Approximate values from a learned model for known or invented materials.

ML-r2SCAN+rVV10 with HSE06 band edges run on monolayer HfS2 on Sb(0001) (remark: this method failed a lab check) finished: n-type Schottky barrier height = 0.2 eV